Machine-learning estimates, not calculations

Crystal & Functional & Remark & Result \\
\hline
oP$_{10}$-CrB$_4$(100)/orthorhombic PtGe(001) interface & ML-estimated r²SCAN+rVV10 & - & ideal work of separation (W$_{sep}$) 3.46 J/m² \\
tetragonal CsAgO(110)/monoclinic As$_2$Te$_3$(001) interface & ML-estimated r²SCAN+rVV10 & - & ideal work of separation (W$_{sep}$) 0.35 J/m² \\
interface between Fe(110) and YF$_3$(001) & ML-estimated r²SCAN+rVV10 & this method failed a lab check: a work of adhesion's change between two substrates & separation work 0.92 J/m² \\
cubic RbHgF$_3$(110)/cubic CdSe(110) interface & ML-estimated r²SCAN+rVV10 & - & ideal work of separation (W$_{sep}$) 0.92 J/m² \\
orthorhombic BaZnF$_4$(010)/monoclinic HfSe$_3$(10$\bar{1}$) interface & ML-estimated r²SCAN+rVV10 & - & ideal work of separation (W$_{sep}$) 0.36 J/m² \\
rhombohedral TlBiS$_2$(10$\bar{1}$4)/cubic CsF(110) interface & ML-estimated r²SCAN+rVV10 & - & ideal work of separation (W$_{sep}$) 0.43 J/m² \\
monoclinic Nb$_2$Se$_3$(10$\bar{1}$)/cubic CuI(110) interface & ML-estimated r²SCAN+rVV10 & this method failed a lab check: work of separation & ideal work of separation (W$_{sep}$) 0.25 J/m² \\
Cmcm ZrGe2(001) on Fm-3m HgPo(100) & ML-estimated r²SCAN+rVV10 & - & ideal work of separation (W$_{sep}$) 1.06 J/m² \\
interface between Sn(100) and ZnF$_2$(100) & ML-estimated r²SCAN+rVV10 & this method has passed no lab check, and failed one on pairs that react & separation work 0.32 J/m² \\
fcc Cu(111)/cubic Co$_2$MnGa(111) interface & ML-estimated r²SCAN+rVV10 & - & ideal work of separation (W$_{sep}$) 3.57 J/m² \\
interface between Zn(0001) and IrSi(011) & ML-estimated r²SCAN+rVV10 & this method has passed no lab check, and failed one on pairs that react & separation work 1.99 J/m² \\
fcc Cu(100)/trigonal SiTe$_2$(0001) interface & ML-estimated r²SCAN+rVV10 & - & ideal work of separation (W$_{sep}$) 1.65 J/m² \\
NaCl-type ThGe(100)/cubic LuMg(100) interface & ML-estimated r²SCAN+rVV10 & - & ideal work of separation (W$_{sep}$) 2.19 J/m² \\
D022 NbGa$_3$(112)/cubic ScAl$_3$(110) interface & ML-estimated r²SCAN+rVV10 & - & ideal work of separation (W$_{sep}$) 2.46 J/m² \\
cubic CoAl(110)/tetragonal LaCuOSe(102) interface & ML-estimated r²SCAN+rVV10 & this method failed a lab check: work of separation & ideal work of separation (W$_{sep}$) 1.28 J/m² \\
hexagonal Ru(0001)/marcasite-type CuSe$_2$(001) interface & ML-estimated r²SCAN+rVV10 & - & ideal work of separation (W$_{sep}$) 3.03 J/m² \\
P-31m BaSb2O6(10-12) on C2/c BiO2(100) & ML-estimated r²SCAN+rVV10 & - & ideal work of separation (W$_{sep}$) 1.15 J/m² \\
tetragonal WSi$_2$(001)/orthorhombic Ca$_3$VN$_3$(100) interface & ML-estimated r²SCAN+rVV10 & this method failed a lab check: work of separation & ideal work of separation (W$_{sep}$) 1.31 J/m² \\
cubic PbTiO$_3$(100)/palmierite-type Ba$_3$V$_2$O$_8$(01$\bar{1}$2) interface & ML-estimated r²SCAN+rVV10 & - & ideal work of separation (W$_{sep}$) 1.13 J/m² \\
monoclinic Pt$_6$Si$_5$(001)/hexagonal CaAgP(0001) interface & ML-estimated r²SCAN+rVV10 & this method failed a lab check: work of separation & ideal work of separation (W$_{sep}$) 1.63 J/m² \\
NaTl-type LiGa(111)/hexagonal Pm(0001) interface & ML-estimated r²SCAN+rVV10 & - & ideal work of separation (W$_{sep}$) 1.64 J/m² \\
Cmcm FeAl6(001) on Fm-3m LuS(100) & ML-estimated r²SCAN+rVV10 & - & ideal work of separation (W$_{sep}$) 1.57 J/m² \\
hexagonal ZrB$_2$(0001)/α-Al(110) interface & ML-estimated r²SCAN+rVV10 & - & ideal work of separation (W$_{sep}$) 3.65 J/m² \\
cubic LaSn$_3$(110)/cubic LuRh$_2$(100) interface & ML-estimated r²SCAN+rVV10 & - & ideal work of separation (W$_{sep}$) 3.07 J/m² \\